Properties predicted by machine learning for possibly hypothetical materials.

TlBTe$_2$ (R-3m, no. 166) was studied in ML-r2SCAN, without spin-orbit coupling, over all directions, where its mean electron effective mass equals 0.46 electron masses.